Learned estimates of DFT results (not calculations).

compound; space group; functional; long-wavelength refractive-index anisotropy
C20H20Cl2N2O4; P-1, triclinic; ML-r2SCAN+rVV10 shifted to the HSE06 gap; 0.41